Machine-learning estimates, not calculations

ML-estimated r2SCAN+rVV10 predicts that Pnma GdScO3(110) on R-3 La4Ti3O12(0001) has an ideal work of separation of 1.91 J/m2.